Learned estimates of DFT results for possibly hypothetical materials (not simulated directly):

compound  symmetry  method  predicted bandgap [eV]
lead diselenide (PbSe2)  Pa-3  ML-DFT-HSE06  0.83
Ba3 N1 Sb1  P2_1  ML-DFT-HSE06  1.32
MgAgGaF6  P-31c  ML-DFT-HSE06  4.60
RbAlSi2  P63/m  ML-DD-r²SCANH  1.07
Ag1 Ba1 Cu1 S2  Cmme  ML-DFT-HSE06  2.00
CsS2O3  Cc  ML-DFT-HSE06  4.99
C14H20MnN8O8  P-1  ML-DFT-HSE06  3.08
O3 Rb1 Sb1  P-31c  ML-DFT-HSE06  4.52